Machine-learning estimates, not calculations

I4/mmm HfH2(101) on Cmcm Ta3N5(110) by ML-estimated r²SCAN+rVV10 (remark: this method failed a lab check: work of separation) => work of separation 2.02 J/m²